# Values estimated by a neural network for possibly hypothetical materials (not simulated directly)

formula, space group, case, functional, remark, result
Sc₂NiGeO₆, "R3, #146", -, ML-r²SCAN+U and HSE06, -, ionic permittivity 9.9
Sn(100)–ScN(001) interface, -, -, ML-r²SCAN+rVV10, this method failed a lab check, work of adhesion (at most twice the metal's surface energy) 0.93 J/m²
U₂H₁₆C₂N₁₂O₁₃, "I4̄m2, #119", -, ML-hybrid DFT (HSE06), -, estimated least direct gap with spin-orbit coupling 3.74 eV
FeGaBa₂Ge₄, "P4/mmm, #123", -, ML-DFT (r2SCAN), -, elastic constant (C11) 94 GPa
ZnCdMg₂S₄, "I4̄2m, #121", "Li-on-Zn substitution (Li_Zn), in the growth limit that most favours this defect", ML-r²SCAN with HSE06 band edges, further charges may be stable, formation energy with Fermi level at valence band top (charge 0) 1.19 eV
Sn₂Fe₃Sr, "P6₃/mmc, #194", -, ML-DFT (r2SCAN), -, mean interband ε2 from 800 to 2500 nm 24.7
Cu₃Al₈La₈Si₁₅, "R3̄m, #166", -, ML-DFT (r2SCAN), -, spin polarisation at Fermi level 2 %
HgLi₂SiTe₂S₂, "Fmm2, #42", -, ML-r²SCAN + spin-orbit coupling, -, valence spin splitting 16.64 meV